Surrogate-model predictions.

At the ML-r²SCAN level, Al2 Th5 in I4/mmm shows a Pugh's ductility index (B/G) of 2.18. At the ML-r²SCAN level, C8 Nb3 Sc6 in P1 shows a Pugh's ductility index (B/G) of 1.42. According to ML-r²SCAN+rVV10, Ac6 Al2 Te13 V1 in Fdd2 has a Pugh's ductility index (B/G) of 2.05. At the ML-r²SCAN level, Cu4 Pt5 Sn2 Ti5 in Cmm2 shows a Pugh's ductility index (B/G) of 2.85. At the ML-r²SCAN level, ScBaAg2Ni8 in R3m shows a Pugh's ductility index (B/G) of 2.47. At the ML-r²SCAN level, Ag1 Au1 S4 in P2/c shows a Pugh's ductility index (B/G) of 2.34. According to ML-r²SCAN, Rh1 Ti4 Zn1 in P4/mmm has a Pugh's ductility index (B/G) of 2.04. At the ML-r²SCAN level, Rh3 V4 W1 in Pmmm shows a Pugh's ductility index (B/G) of 2.55. At the ML-r²SCAN level, Ba1 La3 Li4 in P$\bar{3}$ shows a Pugh's ductility index (B/G) of 1.76. At the ML-r²SCAN+rVV10 level, Br4 Cl4 Rh2 Te2 Ti3 in Ibam shows a Pugh's ductility index (B/G) of 1.85. According to ML-r²SCAN, MgHf15Si16 in Cm has a Pugh's ductility index (B/G) of 1.60. At the ML-r²SCAN+rVV10 level, Ca2NbTe6 in C2/m shows a Pugh's ductility index (B/G) of 2.23. At the ML-r²SCAN level, Al2 Au2 Co9 Ga10 Mn9 in P4/mmm shows a Pugh's ductility index (B/G) of 2.05. At the ML-r²SCAN level, As6 C2 Ge1 Nb5 Pt3 in Amm2 shows a Pugh's ductility index (B/G) of 2.11. At the ML-r²SCAN+rVV10 level, In1 Mn1 Se7 Y3 in P6$_{3}$ shows a Pugh's ductility index (B/G) of 1.88. At the ML-r²SCAN level, Nb5 Pd5 Te2 in P$\bar{4}$m2 shows a Pugh's ductility index (B/G) of 3.19. According to ML-r²SCAN+rVV10, C$_{18}$H$_{19}$BrO$_{2}$ in P2$_{1}$ has a Pugh's ductility index (B/G) of 2.29. According to ML-r²SCAN, Ca2 Hf1 O6 Pd1 in P2$_{1}$/c has a Pugh's ductility index (B/G) of 1.98. According to ML-r²SCAN, Ir2 Mg1 U2 in P4/mbm has a Pugh's ductility index (B/G) of 3.15. At the ML-r²SCAN+rVV10 level, S8 Se12 Si5 Zr5 in P$\bar{1}$ shows a Pugh's ductility index (B/G) of 1.68. According to ML-r²SCAN, Cu1 Hf2 Pd1 in Amm2 has a Pugh's ductility index (B/G) of 4.32. According to ML-r²SCAN, Ge1 Mg2 Si1 Sr1 in I4mm has a Pugh's ductility index (B/G) of 1.28. According to ML-r²SCAN, La3 Mn1 Ni8 in R3m has a Pugh's ductility index (B/G) of 3.24. According to ML-r²SCAN+rVV10, Bi6 S1 Se5 in C2/m has a Pugh's ductility index (B/G) of 2.44. At the ML-r²SCAN level, Cr1 Ir6 W1 in P4/mmm shows a Pugh's ductility index (B/G) of 1.54. According to ML-r²SCAN, Be1 C2 V2 in P6$_{3}$/mmc has a Pugh's ductility index (B/G) of 1.42. According to ML-r²SCAN, Ba1 Y1 in Cmcm has a Pugh's ductility index (B/G) of 1.67. At the ML-r²SCAN level, Au1 Ge1 Te1 in P3m1 shows a Pugh's ductility index (B/G) of 3.46. According to ML-r²SCAN+U, Zn4TiO5 in P-1 has a Pugh's ductility index (B/G) of 2.60. At the ML-r²SCAN level, C3 Ga1 N1 Si3 in Pm shows a Pugh's ductility index (B/G) of 1.251. At the ML-r²SCAN level, Ta3Fe8Au in R3m shows a Pugh's ductility index (B/G) of 1.88. According to ML-r²SCAN, Fe7Ni6GeAs17 in P41 has a Pugh's ductility index (B/G) of 1.51.